Estimated by a model fitted to DFT

Nb4AlC3(0001)/YPt2(110) interface / surrogate r2SCAN+rVV10 / work of separation: 4.16 J/m²
MgAl2O4(110)/BaZrO3(110) interface / surrogate r2SCAN+rVV10 / work of separation: 2.8 J/m²
YSi(010)/Co2Si(100) interface / surrogate r2SCAN+rVV10 / work of separation: 3.8 J/m²
Cu3Al(001)/TlAlF4(001) interface / surrogate r2SCAN+rVV10 (remark: this method failed a lab check: work of separation) / work of separation: 0.36 J/m²
Cu(110)/Mo2N(001) interface / surrogate r2SCAN+rVV10 / work of separation: 2.93 J/m²
ZrMo2(110)/TaB2(0001) interface / surrogate r2SCAN+rVV10 / work of separation: 5.03 J/m²
hexagonal Si3N4(10-10)/LaCuO2(01-12) interface / surrogate r2SCAN+rVV10 / work of separation: 1.75 J/m²
TaIrTe4(001)/Sb2Te2Se(0001) interface / surrogate r2SCAN+rVV10 (remark: this method failed a lab check: work of separation) / work of separation: 0.27 J/m²
KAuO2(001)/SrF2(111) interface / surrogate r2SCAN+rVV10 / work of separation: 0.18 J/m²
MgWO4(110)/RuIn3(101) interface / surrogate r2SCAN+rVV10 / work of separation: 0.95 J/m²
Pt(110)/Cu2S(100) interface / surrogate r2SCAN+rVV10 (remark: this method failed a lab check: work of separation) / work of separation: 2.16 J/m²
Sb2Te3(0001)/ZnF2(110) interface / surrogate r2SCAN+rVV10 / work of separation: 0.28 J/m²